According to ML-r2SCAN, Sr3Pt2Sn3 in Cmcm has an estimated electronic band gap of 0.00 eV.

At the ML-r2SCAN+U level, Mo₂Y₅LiO₁₂ in Cm, no. 8 shows an estimated electronic band gap of 1.74 eV.

According to ML-r2SCAN+rVV10, C₁₄H₁₃N₃OS in P1̄, no. 2 has an estimated electronic band gap of 2.70 eV.

According to ML-r2SCAN, Li4Hf2ThNb7Ge3 in R-3m has an estimated electronic band gap of 0.00 eV.